A machine-learned model estimated all of the following values to approximate the stated functional; they are not calculations or measurements. Some random noise has been added.

As for Hf-terminated HfB₂(0001) coated with Pb(111), with Si at 0.71 monolayer coverage at the boundary (remark: this method has passed no lab check, and failed one on pairs that react), the film-substrate work of separation (including relaxation, with the impurity remaining on the surface where it is more stable) with ML-predicted r2SCAN+rVV10 comes out at about 1.6 J m⁻².
Our ML-predicted r2SCAN+rVV10 estimate of the relaxed separation work for the Ta(110)/β-gallia-type Al₂O₃(100) junction incorporating B at 0.67 monolayer coverage (remark: this method failed a lab check: a work of adhesion's change between two substrates) is about 0.9 J m⁻².
Within ML-predicted r2SCAN+rVV10, the separation energy per unit area (after relaxation, impurity kept on the side that minimizes the energy) for the Ir(111)/baddeleyite-type HfO₂(111) boundary decorated with a sheet density of 4.1e14 Cr atoms per cm² (remark: this method failed a lab check: a work of adhesion's change between two substrates) comes to 2.0 J m⁻².
Next is Bi(0001) on baddeleyite-type ZrO₂(001) with 10.2 B atoms per square nanometre where the two meet (remark: this method failed a lab check: a work of adhesion's change between two substrates), where ML-predicted r2SCAN+rVV10 puts the relaxed work of separation (impurity left on the energetically preferred surface) at 0.5 J m⁻².
Turning to NiAl(110)/BeAl₂O₄(100) with 6.2 H atoms per square nanometre between film and substrate (remark: not checked against measurements), the ML-predicted DFT-r2SCAN separation energy per unit area (after relaxation, impurity kept on the side that minimizes the energy) amounts to 0.7 J m⁻².
Estimated separation energy per unit area (after relaxation, impurity kept on the side that minimizes the energy) for Au(001) bonded to MoB₂(101̄4) with B at 7.1 atoms per nm² in between (remark: this method has passed no lab check, and failed one on pairs that react) (ML-predicted r2SCAN+rVV10): 2.53 J m⁻².
The predicted relaxed adhesion energy (work per area to split the interface, minimized over which surface keeps the impurity) for the interface between Mo(110) and LiF(001) containing an amount of H equivalent to 1/4 ML (remark: this method failed a lab check: a work of adhesion's change between two substrates), using ML-predicted r2SCAN+rVV10, is about 0.2 J m⁻².
With the ML-predicted r2SCAN+rVV10 functional, the relaxed work of separation (cost per unit area of detaching the film, with the impurity on the more favourable face) for a layer of Ta(110) on a substrate of tetragonal zirconia-type HfO₂(001) with N at 2.6 atoms per nm² sandwiched between them (remark: this method failed a lab check: a work of adhesion's change between two substrates) works out to 2.5 J m⁻².
With exchange and correlation described by ML-predicted DFT-r2SCAN, the relaxed adhesion energy (work per area to split the interface, minimized over which surface keeps the impurity) for the Re(0001)/Mo₂N(001) boundary decorated with 5.5 atoms/nm² of Si (remark: not checked against measurements) is 3.03 J m⁻².
The ML-predicted r2SCAN+rVV10 functional places the relaxed separation work (lower of the values for leaving the impurity on the film or on the substrate) for In(101) in contact with TiN(110) across an interface containing C impurities at 9.9e14 cm⁻² (remark: this method has passed no lab check, and failed one on pairs that react) at 1.62 J m⁻².
The entry for IrO₂(110) coated with Au(001), with F at an areal density of 5.0 nm^-2 at the boundary (remark: not checked against measurements) records the ML-predicted DFT-r2SCAN interfacial work of separation (both surfaces relaxed, impurity retained by the one that binds it more strongly) as 1.04 J m⁻².
The relaxed work of adhesion that ML-predicted r2SCAN+rVV10 assigns to Pd(111) deposited over 2.3 O atoms per square nanometre on MgAl₂O₄(001) (remark: this method failed a lab check: a work of adhesion's change between two substrates) is about 0.8 J m⁻².
Question: For the Au(111)/NaF(001) junction incorporating Cl impurities at 1.2e15 cm⁻² (remark: not checked against measurements), what is the relaxed film-substrate work of separation in ML-predicted DFT-r2SCAN? Answer: 0.08 J m⁻².
